# Properties predicted by machine learning for real and hypothetical materials (not first-principles results)

glassy Zn0.35W0.27Sn0.2Si0.18O1.92 by ML-r2SCAN+rVV10 (remark: a learned potential made the glass) => Young's modulus 69 GPa
glassy Ge0.12Te0.14Se0.67S0.07 by ML-r2SCAN+rVV10 (remark: a learned potential made the glass) => Young's modulus 13.6 GPa